Formula & Symmetry & Theory & Remark & Maximum zone-center phonon frequency (no LO-TO splitting) [cm⁻¹] \\
\hline
Fe$_{5}$Mg$_{4}$ & P4/n, No. 85 & ML-r2SCAN meta-GGA & without LO-TO splitting & 330 \\
V$_{3}$Cr$_{2}$IrO$_{9}$ & P4/mmm, No. 123 & ML-r2SCAN+U & without LO-TO splitting & 712 \\
KSi$_{2}$N$_{3}$ & Cmc2$_{1}$, No. 36 & ML-r2SCAN meta-GGA & without LO-TO splitting & 1107 \\
Y$_{4}$Hf$_{4}$AlZnN$_{6}$ & P6$_{3}$/mmc, No. 194 & ML-r2SCAN meta-GGA & without LO-TO splitting & 580 \\